- YCu2Ge2 (I4/mmm): ML-r2SCAN plasma frequency 4.85 eV
- F6 Mn1 Ru1 (Fm$\bar{3}$m, #225): ML-HSE06 estimated band gap 2.30 eV